Machine-learning estimates, not calculations

At the surrogate r²SCAN+rVV10 level, cubic VFeSb(110) covered by tetragonal LaOBr(001) shows a work of separation of 0.41 J m-2.

At the surrogate r²SCAN+rVV10 level, cubic BeS(110) covered by tetragonal AgYTe2(001) shows a work of separation of 0.28 J m-2.

At the surrogate r²SCAN+rVV10 level, hexagonal HfB2(0001) covered by hexagonal Nb5N6(0001) shows a work of separation of 3.21 J m-2.

At the surrogate r²SCAN+rVV10 level, Cmcm ZrSi(010) on Pm-3m ScRh3(100) shows a work of separation of 6.23 J m-2.

According to surrogate r²SCAN+rVV10, Fm-3m Ni(110) on P-3m1 Nd2O2Se(01-11) (remark: this method failed a lab check: work of separation) has a work of separation of 1.77 J m-2.

At the surrogate r²SCAN+rVV10 level, W(110) on YAlO3(001) (orthorhombic perovskite structure) (remark: this method failed a lab check: a work of adhesion's change between two substrates) shows a work of separation of 1.99 J m-2.

At the surrogate r²SCAN+rVV10 level, monoclinic BaBiO3(10-1) covered by orthorhombic In4Te3(010) shows a work of separation of 0.62 J m-2.

At the surrogate r²SCAN+rVV10 level, P63/mmc Zn(0001) on P6/mmm AlB2(0001) shows a work of separation of 1.42 J m-2.

According to surrogate r²SCAN+rVV10, orthorhombic Y4C5(100) covered by cubic Ba3SnO(100) has a work of separation of 1.55 J m-2.

According to surrogate r²SCAN+rVV10, cubic Cu3Au(110) covered by tetragonal Ni3P(110) has a work of separation of 2.78 J m-2.

According to surrogate r²SCAN+rVV10, cubic PbTiO3(100) covered by β-TeO3(01-12) has a work of separation of 1.18 J m-2.

According to surrogate r²SCAN+rVV10, tetragonal ZnGeAs2(100) covered by rhombohedral MoS2(0001) has a work of separation of 0.22 J m-2.